Estimates for ideal, clean interfaces

1. YB2 (11-20)/Ta2B (001) interface: surrogate r2SCAN+rVV10 work of separation 3.63 J m-2
2. F-43m BN(110) on Fm-3m SrF2(110): surrogate r2SCAN+rVV10 work of separation 0.41 J m-2
3. BaZrO3 (110)/BiOI (001) interface: surrogate r2SCAN+rVV10 work of separation 0.29 J m-2
4. Pr2O2Te (101)/KErS2 (0001) interface: surrogate r2SCAN+rVV10 work of separation 1.08 J m-2
5. Y5Si3 (10-10)/Nb2GaC (0001) interface: surrogate r2SCAN+rVV10 work of separation 3.77 J m-2
6. CrO2 (110)/NbAs (103) interface: surrogate r2SCAN+rVV10 work of separation 1.46 J m-2
7. Co2FeSi (110)/NaMgAs (101) interface: surrogate r2SCAN+rVV10 (remark: this method failed a lab check: work of separation) work of separation 1.22 J m-2
8. SrRuO3 (100)/ZrW2 (110) interface: surrogate r2SCAN+rVV10 work of separation 4.1 J m-2
9. Ti8C5 (01-12)/TiS2 (0001) interface: surrogate r2SCAN+rVV10 (remark: this method failed a lab check: work of separation) work of separation 1.98 J m-2
10. Cmcm Pd3S(110) on P42/ncm AuI(001): surrogate r2SCAN+rVV10 (remark: this method failed a lab check: work of separation) work of separation 0.73 J m-2
11. Be (0001)/SiC (110) (F-43m) interface: surrogate r2SCAN+rVV10 (remark: this method failed a lab check: work of separation) work of separation 2.76 J m-2
12. LaTe (100)/hexagonal CuAlO2 (10-10) interface: surrogate r2SCAN+rVV10 (remark: this method failed a lab check: work of separation) work of separation 0.73 J m-2
13. Pm-3m ThTe(110) on Fm-3m YB12(110): surrogate r2SCAN+rVV10 work of separation 3.36 J m-2
14. Au (100)/PtCoO2 (0001) interface: surrogate r2SCAN+rVV10 work of separation 4.01 J m-2
15. Pnma ScAlO3(100) on Pnma SrGd2O4(001): surrogate r2SCAN+rVV10 work of separation 1.77 J m-2
16. CuGaSe2 (110)/VFeSb (110) interface: surrogate r2SCAN+rVV10 work of separation 2.09 J m-2
17. Pt2Si (101)/Ag2O (100) interface: surrogate r2SCAN+rVV10 (remark: this method failed a lab check: work of separation) work of separation 2.01 J m-2
18. BaAg5 (0001)/Ag (100) interface: surrogate r2SCAN+rVV10 work of separation 2.04 J m-2
19. Ibam Ti6Ge5(010) on C2/c BiVO4(010): surrogate r2SCAN+rVV10 (remark: this method failed a lab check: work of separation) work of separation 1.68 J m-2
20. cubic La (111)/RuAl (110) interface: surrogate r2SCAN+rVV10 work of separation 3.41 J m-2
21. β-W (111)/rhombohedral GeTe (11-20) interface: surrogate r2SCAN+rVV10 (remark: this method failed a lab check: work of separation) work of separation 3.12 J m-2
22. TiSe2 (0001)/Cs2HgO2 (110) interface: surrogate r2SCAN+rVV10 (remark: this method failed a lab check: work of separation) work of separation 0.34 J m-2
23. RbI (100)/YCuO2 (10-10) interface: surrogate r2SCAN+rVV10 work of separation 0.44 J m-2
24. I41/amd YSi2(001) on Pm-3m SrTl(110): surrogate r2SCAN+rVV10 work of separation 1.54 J m-2
25. VRh3 (100)/HoTl (111) interface: surrogate r2SCAN+rVV10 work of separation 3.72 J m-2
26. Ni3Ge (100)/YPt2 (110) interface: surrogate r2SCAN+rVV10 work of separation 3.66 J m-2
27. Re(0001) on YB2(10−11) (aluminium diboride structure): surrogate r2SCAN+rVV10 (remark: this method has passed no lab check, and failed one on pairs that react) work of separation 3.91 J m-2
28. β-W (110)/PdTe2 (0001) interface: surrogate r2SCAN+rVV10 work of separation 2.69 J m-2
29. BaMgF4 (010)/Sr3SiO (001) interface: surrogate r2SCAN+rVV10 work of separation 0.65 J m-2
30. Zr5Al3C (10-11)/FeAl6 (001) interface: surrogate r2SCAN+rVV10 work of separation 3.37 J m-2
31. V8N (100)/tetragonal YSi2 (001) interface: surrogate r2SCAN+rVV10 work of separation 4.01 J m-2
32. P-6m2 MoC(11-20) on Fm-3m LiI(111): surrogate r2SCAN+rVV10 (remark: this method failed a lab check: work of separation) work of separation 0.87 J m-2